Estimates, from a fitted model

Columns: ML-estimated lattice thermal conductivity [W/(m K)]; ML-estimated mean atomic volume [Å³]; ML-estimated elastic modulus E [GPa]; ML-estimated θ_D [K]
Ca5Ga2Sb6 (space group Pbam) 1.30, 29, 62, 244
SnCoAl 4.49, 16.8, 158, 395
YGeRu2 7.0, 16.5, 206, 365
Ta0.81CoAu0.9Mg0.1 4.78, 14.8, 217, 294
Cu0.007Tl0.003Bi2TeSe2 (space group No. 166) 0.83, 30, 51, 168
Nb0.816Te0.034RhPt 7.2, 15.1, 333, 364
Cu2EuTe2 1.24, 24, 55, 184
YbBe2As2 9.2, 17.4, 127, 349